According to ML-DFT (r2SCAN), the GdSi₂/AlSb(001) contact has a γ_int of -0.08 J m⁻². At the ML-DFT (r2SCAN) level, the LaCu₂/In₂AsP(110) contact shows a γ_int of -1.35 J m⁻². At the ML-DFT (r2SCAN) level, Co on CdSe(0001) shows a γ_int of 1.78 J m⁻². At the ML-DFT (r2SCAN) level, CaSn3 on Ge(001) shows a γ_int of 0.22 J m⁻². According to ML-DFT (r2SCAN), CoSn2 on Si(001), with segregated Ag has a γ_int of 0.69 J m⁻². At the ML-DFT (r2SCAN) level, Pd2Ge on β-Ga2O3(010) shows a γ_int of 1.99 J m⁻². At the ML-DFT (r2SCAN) level, the PdCu/Ge(001) contact shows a γ_int of -0.34 J m⁻². At the ML-DFT (r2SCAN) level, the Sc₅Si₃/ZnO(101̄0) contact shows a γ_int of -3.68 J m⁻². At the ML-DFT (r2SCAN) level, the Hf₅Si₃/InGaAs₂(110) contact shows a γ_int of 0.47 J m⁻². At the ML-DFT (r2SCAN) level, the V₃Ge/Si(001) contact, with interfacial Sn shows a γ_int of 1.01 J m⁻². According to ML-DFT (r2SCAN), the NbIr₃/AlGaSb₂(110) contact has a γ_int of 0.88 J m⁻². According to ML-DFT (r2SCAN), Zr2Pd on In2AsP(001) has a γ_int of -0.74 J m⁻². According to ML-DFT (r2SCAN), the Ti₅Ge₃/diamond(001) contact has a γ_int of 3.43 J m⁻². At the ML-DFT (r2SCAN) level, the TaRu/InAlAs₂(001) contact shows a γ_int of 0.62 J m⁻². At the ML-DFT (r2SCAN) level, the NbH₂/AlP(001) contact shows a γ_int of 0.98 J m⁻². At the ML-DFT (r2SCAN) level, the HfRh₃/InP(110) contact shows a γ_int of 0.00 J m⁻².